crystal, space group, method, result
PbRbAt₃, "R3c, rhombohedral", ML-DFT (r2SCAN), optical permittivity ε_opt 5.8
W₃Te₂S₄, "P6̄m2, hexagonal", ML-hybrid DFT (HSE06), optical permittivity ε_opt 11
Cu₂GeWC₇N₈, "P2₁/m, monoclinic", ML-hybrid DFT (HSE06), optical permittivity ε_opt 3.4
W₂Ca₃Si₃O₁₂, "Ia3̄d, cubic", ML-hybrid DFT (HSE06), optical permittivity ε_opt 3.6
Si₃Te₅Se, "P2₁/c, monoclinic", ML-DFT (r2SCAN), optical permittivity ε_opt 7.3
HfCa₆Se₈, "Fm3̄m, cubic", ML-r²SCAN+rVV10 and PBEsol+U, optical permittivity ε_opt 5.7
Ca3Rh2Si3O12, Ia-3d, ML-r²SCAN+U and HSE06, optical permittivity ε_opt 3.7
Be₃Mg₃Si₂Te₇Se₃, "Cm, monoclinic", ML-hybrid DFT (HSE06), optical permittivity ε_opt 6.2
Na2MgGa4Te3S5, C2/c, ML-DFT (r2SCAN), electronic contribution to the dielectric constant from r2SCAN 5.7
FeRa₂K₄O₁₀, "I4₁/amd, tetragonal", ML-hybrid DFT (HSE06), optical permittivity ε_opt 3.2
CuScCaTe₂Se, "Cmcm, orthorhombic", ML-r²SCAN and r²SCAN+rVV10, optical permittivity ε_opt 10
SnBeMgSiAsP₃, "P1, triclinic", ML-DFT (r2SCAN), electronic contribution to the dielectric constant from r2SCAN 9
InMg₃LaO₆, "Cmm2, orthorhombic", ML-DFT (r2SCAN), electronic contribution to the dielectric constant from r2SCAN 3.7
InScO₃, "Pnma, orthorhombic", ML-DFT (r2SCAN), electronic contribution to the dielectric constant from r2SCAN 4.6
ZrFeF₆, "P1̄, triclinic", ML-hybrid DFT (HSE06), optical permittivity ε_opt 2.1
HfBa₂O₄, "I4/mmm, tetragonal", ML-DFT (r2SCAN), optical permittivity ε_opt 4.1
gadolinium fluoride, "Pmmn, orthorhombic", ML-hybrid DFT (HSE06), optical permittivity ε_opt 2.6
LiZnBO3, P-1, ML-r²SCANh, optical permittivity ε_opt 2.8
ordered Cs₀.₅K₀.₅CuTe₀.₅S₀.₅, "Pmmn, orthorhombic", ML-r²SCANh, optical permittivity ε_opt 4.2
FeCr₂Ba₂Ge₂O₁₂, "P2, monoclinic", ML-r²SCAN+U and HSE06, optical permittivity ε_opt 4.3
ordered Li₀.₂₅K₀.₇₅TaO₃, "R3c, rhombohedral", ML-DFT (r2SCAN), electronic contribution to the dielectric constant from r2SCAN 4.7
Na21Al7B2H48, R-3, ML-DFT (r2SCAN), optical permittivity ε_opt 2.8
MgAgCsS₂, "Cmme, orthorhombic", ML-hybrid DFT (HSE06), optical permittivity ε_opt 4.1
ordered Zn₀.₁₂₅Cd₀.₁₂₅Hg₀.₇₅S, "P1̄, triclinic", ML-DFT (r2SCAN), electronic contribution to the dielectric constant from r2SCAN 8
CuYSrO₃, "Cmcm, orthorhombic", ML-hybrid DFT (HSE06), optical permittivity ε_opt 3.8
AgCr₆LiO₁₆, "Pna2₁, orthorhombic", "ML-HSE06, on the structure from r²SCAN+U", optical permittivity ε_opt 4.2
PtBaSeO₆, "P312, trigonal", ML-hybrid DFT (HSE06), optical permittivity ε_opt 3.9
Tl2Zn2Bi4WO12, Cc, ML-DFT (r2SCAN), electronic contribution to the dielectric constant from r2SCAN 5.6
Pb₂IrO₇Se₂ClBr, "P2₁, monoclinic", ML-DFT (r2SCAN), optical permittivity ε_opt 5.0
C10H26O6P2Sn, P-1, "ML-HSE06, on the structure from r²SCAN+U", high-frequency dielectric constant (HSE06) 2.4
ordered Al₁.₇₅Ga₀.₂₅Te₃, "Pnnm, orthorhombic", ML-hybrid DFT (HSE06), optical permittivity ε_opt 7.0
Ga4In2O9, P-1, ML-hybrid DFT (HSE06), optical permittivity ε_opt 3.7